Machine-learning estimates, not calculations

- baddeleyite (zirconium(IV) oxide), pair made of O-site C and Zr-site Cu: ML-predicted hybrid DFT (HSE06) binding energy (positive if they attract) (between neutral defects) 6.9 eV
- c-diindium trioxide, pair made of O-site N and a Ni interstitial: ML-hybrid DFT (HSE06) binding energy (positive if they attract) (between neutral defects) 1.54 eV
- monoclinic hafnium(IV) oxide (space group P2_1/c), pair made of Hf-site Cd and the O vacancy: ML-predicted hybrid DFT (HSE06) binding energy (positive if they attract) (between neutral defects) 7.31 eV
- ordered Hf0.5Zr0.5O2 (space group Pc), pair made of Hf-site Mg and Zr-site Si, an ordered alloy: estimated hybrid DFT (HSE06) binding energy (positive if they attract) (Mg_Hf(0) + Si_Zr(0) → Mg_Hf–Si_Zr(0)) 1.3 eV
- ZrSiO4 (space group I41/amd), Ta on Si's site next to Zr on O's site: ML-predicted hybrid DFT (HSE06) binding energy (positive if they attract) (Fermi level at the valence band's top) -0.72 eV
- rutile titanium(IV) oxide (space group P4_2/mnm), pair made of Ti-site Nb and a Cl interstitial: ML-estimated hybrid DFT (HSE06) binding energy (positive if they attract) (between neutral defects) 0.47 eV
- gallium mononitride, pair made of N-site O and Ga-site Y: surrogate hybrid DFT (HSE06) binding energy (positive if they attract) (O_N(+1) + Y_Ga(0) → O_N–Y_Ga(+1)) 0.45 eV
- CuAu-type In0.5Ga0.5As, pair made of In-site Mg and the In vacancy, an ordered alloy: ML-predicted hybrid DFT (HSE06) binding energy (positive if they attract) (Mg_In(-1) + v_In(0) + h⁺ → Mg_In–v_In(0)) 0.66 eV
- corundum (aluminum(III) oxide), pair made of Al-site Be and Al-site Zn: ML-estimated hybrid DFT (HSE06) binding energy (positive if they attract) (Be_Al(0) + Zn_Al(-1) → Be_Al–Zn_Al(-1)) 0.27 eV
- β-gallium sesquioxide, pair made of O-site As and Ga-site Be: ML-predicted hybrid DFT (HSE06) binding energy (positive if they attract) (between neutral defects) 2.2 eV
- hexagonal La2O3 (space group P-3m1), Cd on La's site next to Si on La's site: ML-estimated hybrid DFT (HSE06) binding energy (positive if they attract) (Cd_La(+1) + Si_La(+1) → Cd_La–Si_La(+2)) 0.54 eV
- zinc monoxide, pair made of Zn-site Ge and Zn-site P: ML-predicted hybrid DFT (HSE06) binding energy (positive if they attract) (Ge_Zn(0) + P_Zn(+1) → Ge_Zn–P_Zn(+1)) 0.37 eV